Estimates, from a fitted model

# ML-estimated bulk modulus B [GPa]; ML-estimated hardness [HV]; ML-estimated Young modulus [gigapascals]; ML-estimated formation enthalpy per atom [eV/atom]; ML-estimated thermal conductivity [W/(m K)]
CaEuMgIn2Si3 = 52 381 78 -0.42 2.8
BiAsSe$_{4}$ = 29 103 33 -0.17 0.75
CaCoAsF = 78 434 100 -1.9 5.6
CaScFeO$_{4}$ = 160 776 190 -3.0 4.9
Ta71Si29 = 220 1659 310 -0.46 15
Ti$_{5}$Ir$_{4}$ = 230 900 230 -0.79 10
Fe0.9Mn0.1F3 = 19 318 62 -2.6 3.9
S$_{0.9}$O$_{0.1}$N$_{0.96}$ = 11 105 14 0.49 2.6